ML estimates for possibly hypothetical materials (not simulated directly):

According to ML-r²SCAN with HSE06 band edges, a strontium-on-calcium substitution (Sr_Ca) in monoclinic Ca3Al2As4 (space group C2/c) (remark: further charges may be stable) has an acceptor ionization energy (0/-) of 1.89 eV.